ML estimates for materials that may not exist (not first-principles results)

ML-r2SCAN meta-GGA predicts that La10Al4BiAs [Pn-3m] has a universal anisotropy index A^U of 0.30.
ML-r2SCAN+U predicts that FrNiVF6 [Imma] has a mass density of 5.26 g cm⁻³.
ML-r2SCAN meta-GGA gives NiPt3Al [Cmcm] a Debye temperature θD of 317 K.
ML-r2SCAN+rVV10 predicts that IrSr6Te5 [I4/mmm, No. 139] has a ρλ product along the best axis of 58.9 ×10⁻¹⁶ Ω m².